Machine-learning estimates, not calculations

With ML-predicted r2SCAN+rVV10, we obtain for R-3c LaCuO3(01-12) on Fm-3m YP(100) a separation work of 3.59 J m⁻².